ML-r2SCAN shifted to the HSE06 gap predicts that the lanthanum titanium oxide La$_{2}$TiO$_{5}$ (Cmc2$_{1}$) has a predicted offset of the absorption onset above the band gap of 0.159 eV. ML-r2SCAN shifted to the HSE06 gap predicts that Ba4 F4 Fe1 Ga2 Se6 (Pnma) has a predicted offset of the absorption onset above the band gap of 0.370 eV. ML-r2SCAN shifted to the HSE06 gap with spin–orbit coupling predicts that Bi1 F1 S2 Zn1 (P4mm) has a predicted offset of the absorption onset above the band gap of 0.322 eV. ML-r2SCAN+rVV10 shifted to the HSE06 gap predicts that Ba1 Ca2 Cl15 Li1 Pb4 (P-1) has a predicted offset of the absorption onset above the band gap of 0.145 eV. ML-r2SCAN+rVV10 shifted to the HSE06 gap gives Be1 Ga2 S2 Se2 (C2) a predicted offset of the absorption onset above the band gap of 0.140 eV. ML-r2SCAN+rVV10 shifted to the HSE06 gap gives Ag1 As1 Ca1 S4 (I-4) a predicted offset of the absorption onset above the band gap of 0.161 eV. ML-r2SCAN+U+rVV10 shifted to the HSE06 gap predicts that the cobalt oxide CoO$_{2}$ (P6$_{3}$mc) has a predicted offset of the absorption onset above the band gap of 0.179 eV. ML-r2SCAN+rVV10 shifted to the HSE06 gap predicts that KSbS3 (R-3) has a predicted offset of the absorption onset above the band gap of 0.240 eV.